Approximate values from a learned model for known or invented materials (not first-principles results):

ML-r2SCAN with HSE06 band edges gives Y2Au in contact with Ge (111) (remark: this method failed a lab check) an electron barrier of 0.34 eV. ML-r2SCAN with HSE06 band edges gives NiSb in contact with GaN (000-1) (remark: this method failed a lab check) an electron barrier of 1.17 eV. ML-r2SCAN with HSE06 band edges predicts that Pd2B in contact with AlGaN2 (10-10) (remark: this method failed a lab check) has an electron barrier of 1.73 eV. ML-r2SCAN with HSE06 band edges gives Pd2Ga in contact with AlSb (001) (remark: this method failed a lab check) an electron barrier of 0.97 eV.